Values estimated by a neural network (not first-principles results).

Formula	Space group	Method	Atomization energy per atom [eV atom⁻¹]
Ti₄S₂In₃	C2/m	ML-r2SCAN	4.31